Output of a DFT surrogate for real and hypothetical materials (not simulated directly).

| Compound | Symmetry | Case | Functional | Remark | Result |
|---|---|---|---|---|---|
| Ag(100)/single-layer α-In2Se3 (octahedral In down) contact | - | - | ML-r2SCAN+rVV10 with HSE06 band edges | this method failed a lab check | Φ_Bn -0.55 eV |
| Mg3Zn2CdSn2Ge4As12 | P-1 | at 300 kelvin | ML-r2SCAN+rVV10 | - | lattice thermal conductivity κ_l in the absence of isotopic disorder 6.5 W/m-K |
| Sr5Cr5O14 | P2/c | - | ML-r2SCAN+U | - | hole effective mass 9.9 m0 |
| Ti | P6_3/mmc | bismuth dissolved at low concentration | ML-r2SCAN meta-GGA | - | ΔH_sol (elemental solute reference) -0.36 eV |
| C14H8Mg2Se14 | P2_1/c | - | ML-r2SCAN+rVV10 | - | electron effective mass m* 1.85 m0 |
| GaPF6 | P312 | - | ML-r2SCAN meta-GGA | - | electron effective mass m* 1.07 m0 |
| CoFeSO4 | Imma | at 300 kelvin | ML-r2SCAN+U | - | lattice thermal conductivity κ_l in the absence of isotopic disorder 6.7 W/m-K |
| Ca5S(PS4)3 | P63/m | - | ML-r2SCAN meta-GGA | - | estimated band gap 1.37 eV |